Estimated by a model fitted to DFT

[ML-estimated r2SCAN+rVV10] Cu2CdSnS4(001) with a MoSi2(110) overlayer (remark: this method failed a lab check: work of separation): work of separation = 1.28 J m⁻²
[ML-estimated r2SCAN+rVV10] PtCoO2(0001) with a Zr3AlN(001) overlayer: work of separation = 6.22 J m⁻²
[ML-estimated r2SCAN+rVV10] TbTe(100) with a tetragonal YSi2(001) overlayer: work of separation = 1.03 J m⁻²
[ML-estimated r2SCAN+rVV10] Pm-3m PaIr3(100) on P4/mmm TiAlN2(110) [rock salt (100)]: work of separation = 3.98 J m⁻²
[ML-estimated r2SCAN+rVV10] cubic C(110) with a Ta5B6(010) overlayer (remark: this method failed a lab check: work of separation): work of separation = 5 J m⁻²
[ML-estimated r2SCAN+rVV10] MgSe2(100) with an orthorhombic perovskite BaTiO3(100) overlayer: work of separation = 0.56 J m⁻²
[ML-estimated r2SCAN+rVV10] CsAgO(101) with a Hf3Si2(111) overlayer (remark: this method failed a lab check: work of separation): work of separation = 1.81 J m⁻²
[ML-estimated r2SCAN+rVV10] HfIr3(111) with a Co2FeAl(100) overlayer: work of separation = 4.53 J m⁻²
[ML-estimated r2SCAN+rVV10] P63/mmc ZrNi3(0001) on Pm-3m Cu3Au(111): work of separation = 3.9 J m⁻²
[ML-estimated r2SCAN+rVV10] InP(110) with an AgAlSe2(103) overlayer: work of separation = 0.7 J m⁻²
[ML-estimated r2SCAN+rVV10] NdZn(111) with a Mg(0001) overlayer: work of separation = 1.74 J m⁻²
[ML-estimated r2SCAN+rVV10] TbNiSb(110) with a Mg2Si(110) overlayer: work of separation = 1.93 J m⁻²
[ML-estimated r2SCAN+rVV10] InN(11-20) with a PbS(100) overlayer: work of separation = 1.75 J m⁻²
[ML-estimated r2SCAN+rVV10] ZrOS(100) with a RuSe2(100) overlayer: work of separation = 1.69 J m⁻²
[ML-estimated r2SCAN+rVV10] TiGa3(101) with an Ag(111) overlayer: work of separation = 2.24 J m⁻²
[ML-estimated r2SCAN+rVV10] RuAl2(001) with a BaSrTi2O6(110) [perovskite (100)] overlayer: work of separation = 1.55 J m⁻²
[ML-estimated r2SCAN+rVV10] Pt2Si(112) with a NbTe4(100) overlayer: work of separation = 1.02 J m⁻²
[ML-estimated r2SCAN+rVV10] SnTe(110) with a Ti3B4(001) overlayer (remark: this method failed a lab check: work of separation): work of separation = 1.84 J m⁻²
[ML-estimated r2SCAN+rVV10] hexagonal YSi2(10-10) with a monoclinic MoO2(010) overlayer: work of separation = 1.94 J m⁻²
[ML-estimated r2SCAN+rVV10] Fm-3m Co(110) on Pm-3m HfRu(110): work of separation = 4 J m⁻²
[ML-estimated r2SCAN+rVV10] Ru(0001) in contact with Sr-terminated SrVO3(001) (cubic perovskite type) (remark: this method has passed no lab check, and failed one on pairs that react): work of separation = 1.27 J m⁻²
[ML-estimated r2SCAN+rVV10] BaZrN2(001) with a LaSe(100) overlayer (remark: this method failed a lab check: work of separation): work of separation = 1.21 J m⁻²
[ML-estimated r2SCAN+rVV10] NbAs2(001) with an In(101) overlayer: work of separation = 1.96 J m⁻²
[ML-estimated r2SCAN+rVV10] CuPd(110) in contact with ReO3(110) (rhenium trioxide type) (remark: this method has passed no lab check, and failed one on pairs that react): work of separation = 0.91 J m⁻²